Machine-learning estimates, not calculations

At the ML-r2SCAN+rVV10 level, Pt(111) on VN(110) (rock salt structure) (remark: this method has passed no lab check, and failed one on pairs that react) shows a work of separation of 3.41 J/m².

According to ML-r2SCAN+rVV10, LaSn3(100) [Pm-3m] on Mo3Si(110) [Pm-3n] has a work of separation of 3.38 J/m².

According to ML-r2SCAN+rVV10, SiO2(10-10) [P3_221] on ZrS3(001) [P2_1/m] has a work of separation of 0.45 J/m².

According to ML-r2SCAN+rVV10, BaTiO3(100) [P4mm] on Sr2SnS4(010) [Ama2] has a work of separation of 0.9 J/m².

According to ML-r2SCAN+rVV10, TaMoN(001) [P4/nmm] on Ba3Nb2O8(0001) [R-3m] (remark: this method failed a lab check: work of separation) has a work of separation of 0.44 J/m².

At the ML-r2SCAN+rVV10 level, Pm-3m NdHg(111) on I4/mmm Pa(110) shows a work of separation of 2.62 J/m².

At the ML-r2SCAN+rVV10 level, MnAl(001) [P4/mmm] on Mn2Au(001) [I4/mmm] shows a work of separation of 3.77 J/m².

At the ML-r2SCAN+rVV10 level, MoB(001) [I4_1/amd] on WC(10-10) [P-6m2] shows a work of separation of 4.94 J/m².

At the ML-r2SCAN+rVV10 level, Nb2Se3(10-1) [P2_1/m] on Ga2Se3(010) [Cc] (remark: this method failed a lab check: work of separation) shows a work of separation of 0.3 J/m².

According to ML-r2SCAN+rVV10, TiW(110) [Fd-3m] [bcc (110)] on MgSb2O6(100) [P4_2/mnm] (remark: this method failed a lab check: work of separation) has a work of separation of 4.55 J/m².

At the ML-r2SCAN+rVV10 level, YN(100) [Fm-3m] on AgLaOS(001) [P4/nmm] shows a work of separation of 1.53 J/m².

At the ML-r2SCAN+rVV10 level, MoO2(001) [P4_2/mnm] on Ag(111) [Fm-3m] shows a work of separation of 1.27 J/m².

According to ML-r2SCAN+rVV10, Cd(0001) [P6_3/mmc] on NiSb(10-10) [P6_3/mmc] has a work of separation of 1.11 J/m².

According to ML-r2SCAN+rVV10, TaSe3(001) [P2_1/m] on RbCaF3(110) [Pm-3m] (remark: this method failed a lab check: work of separation) has a work of separation of 0.35 J/m².

At the ML-r2SCAN+rVV10 level, GaSb(110) [F-43m] on Sn2S3(001) [Pnma] shows a work of separation of 0.24 J/m².

At the ML-r2SCAN+rVV10 level, NaLuS2(10-14) [R-3m] on SrTiO3(100) [Pm-3m] shows a work of separation of 1.65 J/m².